Estimated by a model fitted to DFT

With surrogate r2SCAN+rVV10, we obtain for P6_3/mmc Ta2GaC(0001) grown on P6/mmm MgB2(10-11) a W_sep of 4.3 J/m².

Calculations on K(110)/MoC(10−10) with surrogate r2SCAN+rVV10 (remark: this method has passed no lab check, and failed one on pairs that react) yield a W_sep of 1.3 J/m².

Calculations on C2/m BaBiO3(10-1) grown on F-43m BN(110) with surrogate r2SCAN+rVV10 yield a W_sep of 1.9 J/m².

With surrogate r2SCAN+rVV10, we obtain for P63/mmc Ti2AlC(0001) on Pm-3m ZrIr3(100) a W_sep of 6.1 J/m².